Surrogate-model predictions

Q: What does ML-estimated r2SCAN+rVV10 give for cubic Ta(110) on an orthorhombic Ru5Si3(110) substrate?
A: The work of separation is 5.13 J/m².

Q: What does ML-estimated r2SCAN+rVV10 give for orthorhombic Ru5Si3(100) on a rhombohedral KLaTe2(0001) substrate (remark: this method failed a lab check: work of separation)?
A: The work of separation is 0.52 J/m².

Q: What does ML-estimated r2SCAN+rVV10 give for rhombohedral NiS(11-20) on a tetragonal TaO2(101) substrate?
A: The work of separation is 1.64 J/m².

Task: estimate the ML-estimated r2SCAN+rVV10 result for cubic Th3Sb4(110) on a rhombohedral MoS2(0001) substrate.
Answer: work of separation 0.5 J/m²

Task: estimate the ML-estimated r2SCAN+rVV10 result for Pnma NiSi(001) on P-3m1 CaZn2P2(0001) (remark: this method failed a lab check: work of separation).
Answer: work of separation 1.5 J/m²

Task: estimate the ML-estimated r2SCAN+rVV10 result for tetragonal Gd2BiO2(103) on an orthorhombic SrN6(001) substrate (remark: this method failed a lab check: work of separation).
Answer: work of separation 0.75 J/m²

Task: estimate the ML-estimated r2SCAN+rVV10 result for orthorhombic YGe(111) on a cubic Li2O(111) substrate (remark: this method failed a lab check: work of separation).
Answer: work of separation 0.72 J/m²

Q: What does ML-estimated r2SCAN+rVV10 give for cubic InTe(100) on a hexagonal SrPd5(10-10) substrate?
A: The work of separation is 2.17 J/m².

Task: estimate the ML-estimated r2SCAN+rVV10 result for R-3m RbSmO2(0001) on Fm-3m ZrO2(111).
Answer: work of separation 0.36 J/m²

Task: estimate the ML-estimated r2SCAN+rVV10 result for Fm-3m ZrN(100) on Fm-3m ThP(100).
Answer: work of separation 1.24 J/m²

Task: estimate the ML-estimated r2SCAN+rVV10 result for hexagonal Cd(0001) on a cubic YRh2(111) substrate.
Answer: work of separation 2.19 J/m²

Task: estimate the ML-estimated r2SCAN+rVV10 result for Pmmn Cu3Ge(100) on Pm-3m K3OI(110) (remark: this method failed a lab check: work of separation).
Answer: work of separation 0.43 J/m²

Task: estimate the ML-estimated r2SCAN+rVV10 result for Fd-3m SrPd2(110) on R3c BiFeO3(11-20) (remark: this method failed a lab check: work of separation).
Answer: work of separation 2.33 J/m²

Q: What does ML-estimated r2SCAN+rVV10 give for P6/mmm HfB2(11-20) on R-3c Fe2O3(01-12) (remark: this method failed a lab check: work of separation)?
A: The work of separation is 2.41 J/m².

Task: estimate the ML-estimated r2SCAN+rVV10 result for the TaN(10−10) (tungsten carbide type)/Sb(0001) interface (remark: this method has passed no lab check, and failed one on pairs that react).
Answer: work of separation 0.51 J/m²

Task: estimate the ML-estimated r2SCAN+rVV10 result for Pm-3m ScAl3(100) on I-4 ZnGa2Se4(001) (remark: this method failed a lab check: work of separation).
Answer: work of separation 1.66 J/m²